These calculated values have been blurred a little, so none is exact

crystal & symmetry & system & functional & remark & result \\
\hline
ferroelectric orthorhombic HfO2 & - & complex of a single H interstitial and one Sr atom in place of a host Hf atom at nearest-neighbour separation & approximate HSE06 & the host may rearrange around Sr_Hf–H_i(+1) & transition level above valence band (+1/-1) 1.23 eV \\
hexagonal GaN & - & nearest-neighbour pair of an interstitial N atom and Si occupying one Ga site & approximate HSE06 & - & energy lowering upon pairing, Si_Ga(+1) + N_i(0) → Si_Ga–N_i(+1) 0.45 eV \\
germanium & - & nearest-neighbor pair of silicon substituting for germanium and antimony replacing a germanium atom & approximate HSE06 & - & stabilization energy of the pair in Sb_Ge(+1) + Si_Ge(0) → Sb_Ge–Si_Ge(+1) 0.08 eV \\
Al2O3 & R-3c & In migration by the interstitial mechanism, corundum, charge +3 & approximate r2SCAN & - & rate-limiting migration barrier (in all three dimensions) 3.78 eV \\